Machine-learning estimates for known or invented materials

With ML-r2SCAN+rVV10, we obtain for silver antimony sulfide in P4/mmm an estimated E_gap of 0.00 eV.
With ML-hybrid DFT (HSE06), we obtain for Sr2NiZrO6 in I4/m an estimated E_gap of 2.41 eV.
With ML-hybrid DFT (HSE06), we obtain for Ca5InCo3Cu3Sb7 in Immm an estimated E_gap of 0.00 eV.
Calculations on LiTl2SrBr5 in Cmc21 with ML-hybrid DFT (HSE06) yield an estimated E_gap of 3.87 eV.
Calculations on Ba4Zr3Co2Si8 in Pnnm with ML-DFT (r2SCAN) (remark: without LO-TO splitting) yield a top zone-centre optical mode of 425 1/cm.
With ML-r2SCAN with HSE06 band edges, we obtain for Si on O's site in Tm2GeO5 in R32 (in the growth that favours it most) (remark: further charges may be stable) an energy of defect formation with the Fermi level at the gap centre of 5.27 eV.
Calculations on Li2In5Ag3S10 in Cmce with ML-DFT (r2SCAN) yield a compression modulus of 65 GPa.
With ML-RPBE, we obtain for La4RuAg(100) in F-43m a ΔE_H (RPBE) of -0.71 eV.
Calculations on FrIn(SO4)2 in C2/m with ML-DFT (r2SCAN) yield an effective mass (holes) of 4.5 m0.
With ML-DFT (r2SCAN), we obtain for Ti4V7Ga4Au in R3 an estimated E_gap of 0.00 eV.
Calculations on the interface between Pt (111) and β-YF3-type YF3 (001) with ML-r2SCAN+rVV10 with HSE06 band edges yield an electron injection barrier of 5.49 eV.
With ML-HSE06+SOC, we obtain for Si1−xGex (x = 0.15625)/Si1−xGex (x = 0.5) on a (001) Si0.75Ge0.25 substrate (remark: this method failed a lab check) a band offset CBM(Si0.5Ge0.5) − CBM(Si0.84375Ge0.15625) of 0.21 eV.
Calculations on an interstitial Na atom (Na_{i}) in aluminum tantalate in C2/m with an ML model of the study of a defect (r2SCAN, against HSE06's band edges) (remark: further charges may be stable) yield an energy of formation of the defect with the Fermi energy at the gap centre, in the growth limit that favours it of -0.15 eV.
Calculations on the (130) surface of CsMoReO7 in Cmc21 with ML-r2SCAN+U yield an IP of 7.19 eV.
With ML-DFT (r2SCAN), we obtain for YCa2In(100) in Fm-3m a work function Φ of 2.80 eV.
Calculations on ThTcBr in Pbcn with ML-r2SCAN+rVV10 yield a compression modulus of 47.2 GPa.